Estimates, from a fitted model

ML-estimated heat conductivity [W/(m K)]:
AlLuCSe | 6.3
KBe2F5 | 2.92
Y2PtO5 | 4.09
TbNaRu2O6 | 2.75
Sc0.8Yb1.2Pb2O7 | 1.75
Nd3Sc5O12 | 3.85
Si2.85Ge0.15N3.71O0.22 | 23.6
Ca0.4Mg0.6SiN2 | 7.7
Er6MnAl2 | 1.61
YSSb | 14.4
Na3Cr4Se6S3 | 1.37
Ge2Sb2Be2Se3 | 4.73
CaCu(CO3)2 | 3.77
NaGeTe3 | 0.68
Hf0.8Zr0.2Cl2.87 | 1.86
Y0.9Ce0.1Bi2BrO4 | 1.54
NiRh3 | 95
PrOBiSe2 | 1.40
Pd2P (P-62m) | 15.1
CuH2 | 5.9
BaO11Ru2Yb4 | 2.79
Ba2GeO4 (dibarium germanate) | 2.17
NaC4O3N2H4I | 1.56
LiAlS2 (lithium aluminum disulfide) | 10.4